Output of a DFT surrogate for known or invented materials:

Crystal  Symmetry  Theory  ΔEf [eV/atom]
Ca2LaTaO6  P-1  ML-r2SCAN  -3.4
TeO(CO3)2  P1  ML-r²SCAN+rVV10  -1.2
Ba2La6Pt18Rh  R-3m  ML-r2SCAN  -1.0
Ca12Co7GaO24  P2  ML-r²SCAN+U  -2.4